Machine-learning estimates (not calculations)

Crystal & Space group & Method & Formation energy [eV/atom] \\
\hline
Sc2Cr2C3 & C2/m & ML-r2SCAN & -0.40 \\
NaInTe4Mo8Pd6 & I4mm & ML-r2SCAN+rVV10 & -0.24 \\
MgBeTe2 & Pmc21, orthorhombic & ML-r2SCAN+rVV10 & -0.68 \\
CeMgPd & P-62m, hexagonal & ML-r2SCAN & -0.59 \\
Sc2HfIr2 & P-3m1, trigonal & ML-r2SCAN & -0.93 \\
MnSc14TcO24 & P-1 & ML-r2SCAN & -3.57 \\
Zn5OF4 & P1, triclinic & ML-r2SCAN & -1.86 \\
CsBaBi & R-3, rhombohedral & ML-r2SCAN & -0.88 \\